ML-r2SCAN gives Mg$_4$SiN$_4$ (P$\bar{1}$) an average electron effective mass of 0.3 m₀. ML-r²SCAN+U predicts that CsAg2IO5 (Immm) has an average electron effective mass of 0.5 m₀. ML-r2SCAN predicts that Zn2SnSiN4 (I-4) has an average electron effective mass of 0.23 m₀. ML-r2SCAN gives Cs2SnP2O7 (P21/c) an average electron effective mass of 2.1 m₀.